{"formula": "6H-SiC(0001) contacted by MoNi3", "xc": "ML-r²SCAN with HSE06 band edges", "remark": "this method failed a lab check", "n-type SBH [eV]": 1.3}
{"formula": "c-BN(001) contacted by PdAs2", "xc": "ML-r²SCAN with HSE06 band edges", "remark": "this method failed a lab check", "n-type SBH [eV]": 3.3}
{"formula": "6H-SiC(0001) contacted by Mn3GaC", "xc": "ML-r²SCAN with HSE06 band edges", "remark": "this method failed a lab check", "n-type SBH [eV]": 0.9}
{"formula": "ScAg4 on InP(001)", "xc": "ML-r²SCAN with HSE06 band edges", "remark": "this method failed a lab check", "n-type SBH [eV]": 0.1}